Output of a DFT surrogate for possibly hypothetical materials:

SrScAgSe$_3$ (strontium scandium silver selenide) (P2$_1$/m)
functional: ML-r²SCAN + SOC
CB spin-splitting coefficient α: 0.0000 eV Å

Ba$_3$Y$_2$O$_6$ (barium yttrium oxide) (I4/mmm), substitutional Sc on the Y site
functional: ML-r²SCAN with HSE06 band edges
remark: further charges may be stable
(0/-) thermodynamic transition level below the conduction band edge: 0.02 eV